Machine-learning estimates, not calculations

Within surrogate r²SCAN+rVV10, Fd-3m Fe3O4(100) on Cmcm NiB(110) is found to have a work of interfacial separation of 2.14 J m-2.

a body-centered cubic W(110)/cubic RuAl(110) junction was studied in surrogate r²SCAN+rVV10, where its work of interfacial separation equals 5.24 J m-2.

Within surrogate r²SCAN+rVV10, an orthorhombic ScAlN2(100) [wurtzite (11-20)]/rhombohedral TlSbTe2(11-20) junction is found to have a work of interfacial separation of 0.82 J m-2.

Within surrogate r²SCAN+rVV10, Fd-3m Ca2Nb2O7(110) on C2/m Sc2Si2O7(010) is found to have a work of interfacial separation of 0.87 J m-2.